ML-r2SCAN predicts that the (11-2) ScHf4P4 surface (C2/m) has a surface energy of 1.26 J/m².